# A fitted model's guesses for known or invented materials

Task: estimate the ML-r²SCAN with HSE06 band edges result for the YNi<sub>3</sub>/Si(001) contact, with Sn segregated at the interface (remark: this method failed a lab check).
Answer: n-type Schottky barrier 0.3 eV

Task: estimate the ML-DFT-r2SCAN result for a hexagonal UCoGeH<sub>2</sub>(10-11) slab in P6<sub>3</sub>/mmc.
Answer: E<sub>vac</sub> − E<sub>F</sub> 3.7 eV

Q: What does ML-DFT-r2SCAN give for CePd₂Hf₃ intermetallic in P6/mmm?
A: The elastic shear modulus is 41 GPa.

Task: estimate the ML-DFT-r2SCAN result for TbMoO4Br in P-1.
Answer: m<sub>h</sub> 1.1 m_e

Q: What does ML-DFT-r2SCAN give for triclinic TbCrMo<sub>5</sub>S<sub>8</sub> in P1?
A: The ε<sub>elec</sub> from r2SCAN is 14.

Q: What does ML-rev-vdW-DF2 give for rhombohedral Sn<sub>4</sub>As<sub>3</sub>Se in R-3m?
A: The formation energy per atom is -0.1 eV/atom.

Q: What does ML-r²SCAN+rVV10 give for tetragonal CsLaMn<sub>16</sub>Te<sub>15</sub>As<sub>6</sub> in I4<sub>1</sub>22?
A: The predicted energy gap is 0.0 eV.

Task: estimate the ML-DFT-r2SCAN result for rhombohedral Ca<sub>2</sub>NbSbO<sub>6</sub> in R3.
Answer: bulk elastic modulus 82 GPa

Q: What does ML-DFT-r2SCAN give for a cubic Y<sub>3</sub>Ru<sub>4</sub>Zn<sub>13</sub>(1 1 0) slab in Pm-3n?
A: The E<sub>surf</sub> is 1.5 J m-2.

Task: estimate the ML-r²SCAN on a learned potential's paths result for diffusion of interstitial beryllium in orthorhombic AlPtBe in Pnma (path: the easiest).
Answer: migration energy 0.5 eV

Task: estimate the ML-DFT-r2SCAN result for amorphous Si45Sr41Al14 oxynitride with 31% N (remark: a learned potential made the glass).
Answer: predicted bandgap with tail states 3.0 eV

Task: estimate the ML-r²SCAN+rVV10 result for ZrSn2Se6 in Cm.
Answer: direction-averaged phonon thermal conductivity of the isotopically pure crystal at 300 K from the Boltzmann transport equation with r2SCAN 2.6 W m⁻¹ K⁻¹

Task: estimate the ML-DFT-r2SCAN result for the (10-10) surface of CoRuAs in P-62m.
Answer: E<sub>vac</sub> − E<sub>F</sub> 4.6 eV

Q: What does ML-DFT-r2SCAN give for Mg9In14GeS32 in P1?
A: The elastic shear modulus is 23 GPa.

Q: What does ML-DFT-HSE06 give for tetragonal La<sub>14</sub>MgAl in P4/mmm?
A: The predicted energy gap is 0.0 eV.

Q: What does ML-DFT-r2SCAN give for Rh2Ge on Ge(111)?
A: The interfacial energy γ is 0.4 J m-2.

Q: What does ML-DFT-r2SCAN give for triclinic Tc<sub>2</sub>As<sub>3</sub> in P-1?
A: The unscreened plasma frequency is 1.4 eV.

Q: What does ML-DFT-HSE06 give for tetragonal Zn<sub>2</sub>Ga<sub>3</sub>PtO<sub>8</sub> in I4cm?
A: The electronic dielectric constant is 4.6.

Task: estimate the ML-r²SCAN+rVV10 result for K<sub>2</sub>O(110) (Fm-3m)/CuInSe<sub>2</sub>(101) (I-42d) (remark: this method failed a lab check).
Answer: ideal work of separation (W<sub>sep</sub>) 1.0 J m-2

Q: What does ML-DFT-HSE06 give for monoclinic BaNiAlO<sub>4</sub> in P2<sub>1</sub>/m?
A: The predicted energy gap is 2.3 eV.

Q: What does ML-DFT-r2SCAN give for rhombohedral Bi<sub>2</sub>CdS<sub>4</sub> in R3 (remark: without LO-TO splitting)?
A: The maximum zone-center phonon frequency (no LO-TO splitting) is 288 1/cm.

Task: estimate the ML-DFT-HSE06 result for a chlorine vacancy defect in monoclinic ErCrO<sub>4</sub>Cl in C2/m (remark: further charges may be stable; 4f levels left out).
Answer: E(+/0) - E<sub>VBM</sub> 1.7 eV

Q: What does ML-DFT-r2SCAN give for YMgZn in P-62m?
A: The α<sub>V</sub>/3 at 300 K is 15 ×10⁻⁶ K⁻¹.

Task: estimate the ML-r²SCAN with HSE06 band edges result for lutetium on the germanium site in monoclinic K<sub>3</sub>LuZnGe<sub>3</sub>O<sub>10</sub> in C2/m (in the growth environment that most promotes this defect) (remark: further charges may be stable).
Answer: ΔH<sub>f</sub> (E<sub>F</sub> = E<sub>VBM</sub> + E<sub>g</sub>/2) 2.0 eV

Q: What does ML-DFT-HSE06 give for CaWF5 in C2/c?
A: The electronic dielectric constant is 2.1.

Task: estimate the ML-DFT-r2SCAN result for rhombohedral cadmium metatitanate in R-3.
Answer: ε<sub>elec</sub> from r2SCAN 5.2

Q: What does ML-DFT-r2SCAN give for monoclinic Ca<sub>3</sub>AlGa<sub>2</sub>CuPd<sub>2</sub> in Cm?
A: The bulk elastic modulus is 65 GPa.

Q: What does ML-DFT-r2SCAN give for the interface between largely disordered Pb<sub>3</sub>Ru and amorphous HfSiO<sub>4</sub>, with 7 O/nm² at the interface (remark: a learned potential made the glass; this method failed a lab check)?
A: The effective workfunction Φ<sub>eff</sub> is 4.8 eV.

Q: What does ML-DFT-r2SCAN give for orthorhombic Ho<sub>2</sub>ZnCN<sub>4</sub> in Pmn2<sub>1</sub> (remark: without LO-TO splitting)?
A: The maximum zone-center phonon frequency (no LO-TO splitting) is 1988 1/cm.

Q: What does ML-r²SCAN+rVV10 with HSE06 band edges give for β-gallia-structured Al<sub>2</sub>O<sub>3</sub>(100) with a NiAl(110) overlayer?
A: The n-type Schottky barrier is 2.8 eV.

Task: estimate the ML-DFT-r2SCAN result for Ce2NiRh3 in R-3m.
Answer: unscreened plasma frequency 2.9 eV

Q: What does ML-DFT-r2SCAN give for monoclinic RaZn<sub>2</sub>(TeO<sub>3</sub>)<sub>2</sub>Cl<sub>2</sub> in P2<sub>1</sub>?
A: The elastic shear modulus is 18 GPa.